interface of β-(Al$_{0.125}$Ga$_{0.875}$)$_{2}$O$_{3}$ with β-Al$_{1.25}$In$_{0.25}$Ga$_{0.5}$O$_{3}$, ($\bar{2}$01) orientation, at the in-plane lattice constant of β-Al$_{0.75}$In$_{0.25}$GaO$_{3}$
functional: an ML model of a dielectric-dependent hybrid + spin-orbit coupling
remark: this method failed a lab check
hole barrier from the first layer into the second: 0.1 eV

SnO monolayer/Pd(111)
functional: ML-r2SCAN+rVV10
unrelaxed work of separation: 2.3 J/m²

P6$_{3}$/mmc MoTe$_{2}$(0001) with a P6$_{3}$/mmc Re(10$\bar{1}$0) overlayer
functional: ML-r2SCAN+rVV10
remark: this method failed a lab check
work of separation: 1.5 J/m²

a-Si$_{0.5}$La$_{0.37}$Sr$_{0.13}$O$_{1.69}$
functional: ML-r2SCAN meta-GGA
remark: a learned potential made the glass
estimated gap with tail states: 4.5 eV

La2 O9 Zr3(001) slab [C2/m]
functional: ML-r2SCAN meta-GGA
surface energy: 1.0 J/m²

a-Ge$_{0.56}$P$_{0.28}$As$_{0.16}$
functional: ML-r2SCAN+rVV10
remark: a learned potential made the glass
formation energy: 0.1 eV/atom

Ga5 Li1 S1 Te8 V1 [P$\bar{4}$2m]
functional: ML-r2SCAN+rVV10
static dielectric constant: 11

Si1 Te1 Y2(0001) slab [R$\bar{3}$m]
functional: ML-r2SCAN+rVV10
work function: 5.0 eV

amorphous Se42Ga8Te50
functional: ML-r2SCAN+D3
remark: a learned potential made the glass
formation energy: 0.0 eV/atom

interface of LaSc$_{0.5}$In$_{0.5}$O$_{3}$ with KNbO$_{3}$, (001) orientation, at the in-plane lattice constant of K$_{0.5}$Ag$_{0.5}$NbO$_{3}$
functional: an ML model of a dielectric-dependent hybrid + spin-orbit coupling
remark: this method failed a lab check
electron barrier from the first layer into the second: -3.6 eV

Bi1 O9 Si3 [Cc]
functional: ML-HSE06 hybrid DFT
estimated band gap: 1.9 eV

rutile-type MgF$_{2}$(101)/Ga(010) interface
functional: ML-r2SCAN+rVV10
remark: this method failed a lab check
work of separation: 0.4 J/m²

Ba1 Bi2 Ir1 O6(011) slab [P2$_{1}$/c]
functional: ML-r2SCAN meta-GGA
ionization energy: 3.3 eV

TiGa$_{3}$/GaSb(110) interface
functional: ML-r2SCAN meta-GGA
interface energy: 1.1 J/m²

La2BaSnO6 [P21/c]
functional: ML-r2SCAN meta-GGA
hole mass: 2.8 m_e

P6$_{3}$mc GaN(10$\bar{1}$0) with a P4$_{2}$/mnm TaO$_{2}$(100) overlayer
functional: ML-r2SCAN+rVV10
remark: this method failed a lab check
work of separation: 1.6 J/m²

Ca3 Ge1 Se4 Y2(001) slab [Cm]
functional: ML-r2SCAN meta-GGA
surface energy: 0.6 J/m²

O1 Si1 Zr3 [Cmcm]
functional: ML-r2SCAN, quasi-harmonic to first order
mean linear thermal expansion at 300 K by r2SCAN: 8 10⁻⁶/K

Bi1 Fe1 O6 Rb1 V1 [P2$_{1}$]
functional: ML-r2SCAN+U
hole mass: 7 m_e

I4/mmm La$_{2}$O$_{2}$Te(101) with an I$\bar{4}$3d Cu$_{15}$Si$_{4}$(100) overlayer
functional: ML-r2SCAN+rVV10
remark: this method failed a lab check
work of separation: 1.1 J/m²

scheelite-type HfGeO$_{4}$(112)/Cu$_{3}$Au(111) interface
functional: ML-r2SCAN+rVV10 with HSE06 band edges
electron barrier: 3.1 eV

Li1 N3 Zr2(103) slab [Immm], from the bulk band edges
functional: ML-r2SCAN meta-GGA
ionization energy: 4.3 eV

platinum [Fm$\bar{3}$m], dilute O solute
functional: ML-r2SCAN meta-GGA
heat of solution from its element: 1.3 eV

Fm-3m KCl(100) on Pn-3m Cu2O(111)
functional: ML-r2SCAN+rVV10 with HSE06 band edges
valence offset (film less substrate): -3.3 eV

Cd1 Mg2 S4 Zn1 [I$\bar{4}$2m], aluminum-for-magnesium substitution
functional: ML-HSE06 hybrid DFT
remark: further charges may be stable
transition level above valence band (+1/0): 3.5 eV

a-Ge$_{0.41}$Zr$_{0.3}$Mg$_{0.29}$O$_{1.71}$
functional: ML-r2SCAN+rVV10
remark: a learned potential made the glass
density: 4.5 g/cm³

amorphous B73Lu17Hf10 oxide
functional: ML-r2SCAN meta-GGA
remark: a learned potential made the glass
static dielectric constant: 6.9

In3 S5 Tl1(111) slab [C2/m], from the bulk band edges
functional: ML-r2SCAN meta-GGA
ionization energy: 6.1 eV

Pt$_{3}$Ir/amorphous HfO$_{2}$ gate stack, with 4.5 O/nm² at the interface
functional: ML-r2SCAN meta-GGA
remark: a learned potential made the glass; this method failed a lab check
effective work function: 5.9 eV

Be4 Cd1 Po5 [P3m1]
functional: ML-r2SCAN meta-GGA
mean lattice thermal conductivity with one isotope of each element at 300 K by the Boltzmann equation in r2SCAN: 8 W/(m K)

Al1 Ba1 H1 Si1 [P3m1]
functional: ML-r2SCAN meta-GGA
electronic permittivity: 12

In5 Ti2(100) slab [P4/mbm]
functional: ML-r2SCAN meta-GGA
work function: 4.3 eV